Estimates, from a fitted model

ML-estimated highest Γ-point phonon frequency [cm⁻¹]:
RuIn8 | 190
BaMnAl2H15 | 2000
Zr0.0372Ti0.8928N | 620
Li7VPt3F24 | 680
SiHg3Se5 | 410
Ga4C3 | 750
Pr0.9604Dy0.0196Bi0.81Te1.21 | 150
TbH12Rh3 | 2000
Mn0.4881Zn0.0049Fe2.473O4 | 650
PrOF [R-3m] | 440
TaIrSe4 | 270
Ta4Pd3Pt16 [C2/m] | 200
BaCS3 | 1200
Lu2Ni2GeO7 | 760
Bi3FeO6 | 650
Be3O21P8 | 1300
GaAuN2 | 730
Ni2As1.91Sb0.09O7 | 940
Hf2NaSe3 | 230
Mn6NiO8 | 540
CaTe0.3S0.7 | 270
Mn3Cu3S8 | 390
TaH6N3O | 3300
Y0.02La1.98MnNiO6Pb0.1 | 660